Zr2Mo3WO16 (space group I-4m2, no. 119) / ML-r2SCAN+rVV10 shifted to the HSE06 gap / optical absorption coefficient for vertical transitions at a wavelength of 589 nm: 0.0 per μm
Al2W2Mo3 (space group R-3) / ML-DFT (r2SCAN) / formation enthalpy with spin-orbit coupling: -0.13 eV atom⁻¹